Estimates, from a fitted model

Columns: ML-estimated Young modulus [GPa]; ML-estimated bulk modulus [GPa]; ML-estimated room-temperature thermal conductivity [W m⁻¹ K⁻¹]; ML-estimated formation energy [eV/atom]; ML-estimated atomic volume [Å³]
Er0.4Y1.6Si2O7 = 171 150 3.73 -3.6 12.8
Ti(FeB)2 = 363 220 29.1 -0.62 9.6
Ba2YNb0.9Mo0.1O6 [Fm-3m] = 206 140 3.00 -3.4 15.0
HfRh8 intermetallic = 336 250 64 -0.35 14.3
HfGe0.7736C0.1934 [Fm-3m] = 199 160 10.5 -0.8 17.0
CuCoSn intermetallic = 149 130 30.9 -0.04 14.4
La2Co9Sn intermetallic = 111 110 9.6 -0.18 15.3
Ca3BeGe3S10 = 56 48 1.33 -1.2 22
tantalum indium silicide Ta2InSi = 209 170 24.2 -0.26 17.7
Ti6GaSiC4 = 314 170 26.8 -0.9 12.2
LaOs4Al12 intermetallic = 201 140 7.9 -0.50 16.2
europium nickel antimonide EuNiSb = 88 65 8.7 -0.8 23
Sr0.75Eu0.25MnBi2 = 57 37 6.2 -0.52 30
lithium europium aluminum silicide LiEu2AlSi2 = 86 49 2.50 -0.60 23
LaHo2SbO7 = 212 160 1.52 -3.3 13.7
Ba0.92Ni4Sn5.14Sb6.86 = 115 90 16.0 -0.32 23
CoSiAg2 [Fm-3m] = 128 140 27.4 0.02 14.2
O2ScC = 112 110 9.5 -2.5 12.1
Ge0.99Ga0.01Te = 54 37 1.94 -0.22 27
Ta1.86Ti6.14O0.02 = 79 120 11.8 -0.04 17.5
Eu8Ge44 = 89 63 7.2 -0.28 21
B7Ru2 = 424 270 41.5 -0.24 8.0
Al0.02Co0.98Pd intermetallic = 189 190 88 -0.05 13.1
H6NF3 = 23.0 17 1.89 -1.3 8.2